* Pb2Bi2AgHfO8 (C2/m): ML-DFT (r2SCAN) predicted band-gap energy 0.0 eV